Crystal; Method; Remark; Predicted Tauc gap [eV]
glassy (HfO2)0.658(Al2O3)0.282(Ta2O5)0.06; ML-r2SCAN with HSE06's shift; "a learned potential made the glass; this method failed a lab check"; 5.23
amorphous Sb53Si14Ge14Zr19; ML-r2SCAN with HSE06's shift; "a learned potential made the glass; this method failed a lab check"; 0.94
amorphous Si67Pd14Ti11Y8 oxide; ML-r2SCAN with HSE06's shift; "a learned potential made the glass; this method failed a lab check"; 4.36
glassy (HfO2)0.7(TiO2)0.21(SiO2)0.09; ML-r2SCAN with HSE06's shift; "a learned potential made the glass; this method failed a lab check"; 4.35